Machine-learning estimates, not calculations

We ran ML-estimated r²SCAN+rVV10 on Ta3Al2C (110) (P4132) deposited on SrHg (110) (Pm-3m) and found that its W_sep is 2.12 J/m2. We ran ML-estimated r²SCAN+rVV10 on I4/mmm Ca4As2O(001) on R-3m CuRhO2(10-14) and found that its W_sep is 1.99 J/m2. When TaN (10-10) (P-6m2) deposited on MoSi2 (101) (I4/mmm) is calculated with ML-estimated r²SCAN+rVV10, the W_sep is 2.28 J/m2. We ran ML-estimated r²SCAN+rVV10 on W2B (101) (I4/mcm) deposited on RbLaS2 (10-14) (R-3m) (remark: this method failed a lab check: work of separation) and found that its W_sep is 1.35 J/m2. We ran ML-estimated r²SCAN+rVV10 on I4/mcm Cr5B3(101) on I4/mcm W2B(001) and found that its W_sep is 6.7 J/m2. When Fm-3m CoSi2(111) on Pm-3m ScRh3(111) is calculated with ML-estimated r²SCAN+rVV10, the W_sep is 4.3 J/m2. We ran ML-estimated r²SCAN+rVV10 on Pd (100) (Fm-3m) deposited on Nb3Al2C (100) (P4132) and found that its W_sep is 4.6 J/m2. When CoPt (001) (P4/mmm) deposited on IrP3 (100) (Im-3) is calculated with ML-estimated r²SCAN+rVV10 (remark: this method failed a lab check: work of separation), the W_sep is 4.2 J/m2.